Within ML-r2SCAN, C22H18Ag4P4O8 (#2) is found to have a r2SCAN gap without the coupling of 2.78 eV.
Within ML-r2SCAN, yttrium gallium selenide (Y3GaSe6) (#36) is found to have a r2SCAN gap without the coupling of 2.00 eV.
Within ML-r2SCAN, Sr8Sb5H (#82) is found to have a r2SCAN gap without the coupling of 1.49 eV.
Within ML-r2SCAN, Se2F2 (#14) is found to have a r2SCAN gap without the coupling of 2.11 eV.
strontium bismuth niobium oxide (Sr2BiNbO6) (#12) was studied in ML-r2SCAN, where its r2SCAN gap without the coupling equals 2.38 eV.
Within ML-r2SCAN, Rb4U4Br3ClO12 (#46) is found to have a r2SCAN gap without the coupling of 1.90 eV.
Tl2Te3S7 (#2) was studied in ML-r2SCAN, where its r2SCAN gap without the coupling equals 1.17 eV.
Within ML-r2SCAN, intermetallic NbZrIr2Sn2 (#6) is found to have a r2SCAN gap without the coupling of 0.46 eV.
Rb2B4Te7 (#14) was studied in ML-r2SCAN, where its r2SCAN gap without the coupling equals 1.59 eV.
Within ML-r2SCAN, CsKWS4 (P21/m) is found to have a r2SCAN gap without the coupling of 2.28 eV.
La3PO3 (#12) was studied in ML-r2SCAN, where its r2SCAN gap without the coupling equals 1.45 eV.
Na4ScSbO6 (#5) was studied in ML-r2SCAN, where its r2SCAN gap without the coupling equals 3.88 eV.
S2Br2 (#14) was studied in ML-r2SCAN, where its r2SCAN gap without the coupling equals 2.38 eV.
Within ML-r2SCAN, molybdenum copper oxide (MoCuO2) (#12) is found to have a r2SCAN gap without the coupling of 0.90 eV.
Cs4SiI3 (I-43m) was studied in ML-r2SCAN, where its r2SCAN gap without the coupling equals 1.95 eV.
Ca2NH (#166) was studied in ML-r2SCAN, where its r2SCAN gap without the coupling equals 2.32 eV.
Li2Cd2O3 (P21/c) was studied in ML-r2SCAN, where its r2SCAN gap without the coupling equals 1.20 eV.
Within ML-r2SCAN, NaBrF4 (#15) is found to have a r2SCAN gap without the coupling of 3.72 eV.
MgBi2O6 (P42/mnm) was studied in ML-r2SCAN, where its r2SCAN gap without the coupling equals 0.10 eV.
Within ML-r2SCAN, In4CoGeSe2 (I-42d) is found to have a r2SCAN gap without the coupling of 0.22 eV.
Li2BaO2 (R-3m) was studied in ML-r2SCAN, where its r2SCAN gap without the coupling equals 3.62 eV.
Y3In9Sb3AsO16 (P63) was studied in ML-r2SCAN, where its r2SCAN gap without the coupling equals 1.29 eV.
AlNSe2Cl6 (#11) was studied in ML-r2SCAN, where its r2SCAN gap without the coupling equals 1.78 eV.
Be4Al6O12Se (#217) was studied in ML-r2SCAN, where its r2SCAN gap without the coupling equals 5.39 eV.
Within ML-r2SCAN, BaGaTaO5 (C2/c) is found to have a r2SCAN gap without the coupling of 3.99 eV.
Within ML-r2SCAN, N15H10BrFO3S (P-1) is found to have a r2SCAN gap without the coupling of 1.89 eV.
Cs2P3Se6 (#14) was studied in ML-r2SCAN, where its r2SCAN gap without the coupling equals 1.84 eV.
C15H14BrI2O3V (Pc) was studied in ML-r2SCAN, where its r2SCAN gap without the coupling equals 2.19 eV.
C24H26N4S2 (#2) was studied in ML-r2SCAN, where its r2SCAN gap without the coupling equals 2.38 eV.
Within ML-r2SCAN, Li2PdP2O7 (#15) is found to have a r2SCAN gap without the coupling of 1.84 eV.
Within ML-r2SCAN, S15H15F3N4O2 (#2) is found to have a r2SCAN gap without the coupling of 2.84 eV.
C32H22F2Sb6ZnS4 (P-1) was studied in ML-r2SCAN, where its r2SCAN gap without the coupling equals 1.57 eV.